Learned estimates of DFT results

We ran ML-HSE06+SOC on Si0.5625Ge0.4375/ZnS0.25Se0.625Te0.125 grown on Si(001) (remark: this method failed a lab check) and found that its barrier height for holes going from Si0.5625Ge0.4375 to ZnS0.25Se0.625Te0.125 is 0.8 eV.